Properties predicted by machine learning for known or invented materials

Q: What does ML-r2SCAN give for OsCu₄₈Ni₁₅ in Fmm2?
A: The B0 is 179 GPa.

Q: What does ML-HSE06 with spin–orbit coupling give for the Zn₀.₁₂₅Mg₀.₈₇₅S₀.₈₇₅Te₀.₁₂₅–Al₀.₁₈₇₅Ga₀.₈₁₂₅As₀.₀₆₂₅Sb₀.₉₃₇₅ heterointerface, pseudomorphic on InP(110) (remark: this method failed a lab check)?
A: The CBO (Al₀.₁₈₇₅Ga₀.₈₁₂₅As₀.₀₆₂₅Sb₀.₉₃₇₅ − Zn₀.₁₂₅Mg₀.₈₇₅S₀.₈₇₅Te₀.₁₂₅) is -0.03 eV.